# Properties predicted by machine learning

BeIrSbS2 (Pca21, orthorhombic) by ML-HSE06 hybrid DFT => ε∞ 10
NaGdP4O12 (C2/c, monoclinic) by ML-r²SCAN and HSE06 => ε∞ 2.5
Na8Al6Si6O25 (R3, rhombohedral) by ML-r2SCAN meta-GGA => ε∞ 2.2
CaPb3W4O16 (P-4) by ML-r2SCAN meta-GGA => ε∞ (r2SCAN) 4.3
SrPd(PO4)2 (P31, trigonal) by ML-HSE06 hybrid DFT => ε∞ 3.8
Li2CaCd4Ge4As6P4 (P-1, triclinic) by ML-r2SCAN meta-GGA => ε∞ (r2SCAN) 12
Ge3PdF16 (Fdd2) by ML-HSE06 hybrid DFT => ε∞ 2.3
Mg2HfO4 (C2/m) by ML-r²SCAN0 => ε∞ 2.9
ZnCu5Ni2F20 (Cc) by ML-r²SCAN and HSE06 => ε∞ 3.8
cesium silver platinum selenide (CsAgPt3Se4) (P6/mmm, hexagonal) by ML-HSE06 hybrid DFT => ε∞ 7.7
K3RbNa4Zr4Te12 (C2/c, monoclinic) by ML-HSE06 hybrid DFT => ε∞ 6.5
lanthanum zirconium oxide (La2ZrO5) (P2/m, monoclinic) by ML-r²SCAN0 => ε∞ 3.8
barium strontium antimonide (BaSr2Sb2) (P-3m1, trigonal) by ML-r²SCAN and r²SCAN+rVV10 => ε∞ 6.8
GaC2P (P-4m2, tetragonal) by ML-r2SCAN meta-GGA => ε∞ (r2SCAN) 7.4
In2Ca3Cu2Cr2S10 (C2/m, monoclinic) by ML-r²SCAN and r²SCAN+rVV10 => ε∞ 8
AcCuTeO6 (P312, trigonal) by ML-HSE06 hybrid DFT => ε∞ 4.3
lead oxide (PbO) (Pca21, orthorhombic) by ML-r²SCAN and r²SCAN+rVV10 => ε∞ 6.2
CuTeSCl (P21/c) by ML-HSE06, on the structure from r²SCAN+rVV10 => HSE06 electronic dielectric constant 6.5
rubidium zinc tin fluoride (Rb2ZnSnF6) (Fm-3m, cubic) by ML-HSE06 hybrid DFT => ε∞ 2.6
strontium erbium bismuth oxide (Sr2ErBi3O8) (P-1, triclinic) by ML-HSE06 hybrid DFT => ε∞ 4.2
magnesium vanadium oxide (MgVO2) (R-3m, rhombohedral) by ML-r2SCAN meta-GGA => ε∞ 4.5
potassium bismuth niobium oxide (KBi2NbO6) (P21/c, monoclinic) by ML-HSE06 hybrid DFT => ε∞ 4.9
platinum scandium sulfide (PtSc2S4) (P4/ncc, tetragonal) by ML-r²SCAN and r²SCAN+rVV10 => ε∞ 9
strontium lanthanum telluride (SrLa2Te4) (R-3, rhombohedral) by ML-HSE06 hybrid DFT => ε∞ 7.0
double perovskite Ba2ErSbO6 by ML-HSE06 hybrid DFT => ε∞ 3.8
barium tin sulfide (BaSnS3) (Pnma, orthorhombic) by ML-r2SCAN meta-GGA => ε∞ (r2SCAN) 6.8
CaGeSeO6 (P-31c) by ML-HSE06 hybrid DFT => ε∞ 3.3
MoOCl4 (I4) by ML-r²SCAN and r²SCAN+rVV10 => ε∞ 4.1
radium hafnium oxide (Ra4Hf11O26) (P1, triclinic) by ML-r2SCAN meta-GGA => ε∞ 4.1
Sn2Ge2O7 (C2, monoclinic) by ML-r²SCANh => ε∞ 3.9
LuYGa2O6 (C2/m) by ML-r²SCAN0 => ε∞ 3.4
sodium zinc tin sulfide (Na2Zn2Sn2S7) (C2/m, monoclinic) by ML-r2SCAN meta-GGA => ε∞ (r2SCAN) 5.6